Machine-learning estimates, not calculations

alpha-quartz silicon(IV) oxide, Al(Si)–Beᵢ | ML-predicted HSE06 | E_bind (energy cost of separating the pair) for p-type limit, E_F = E_v 1.39 eV
zinc-blende boron monoarsenide (F4̄3m), diffusion of interstitial vanadium, q=+2 | ML-estimated r2SCAN | migration barrier 2.81 eV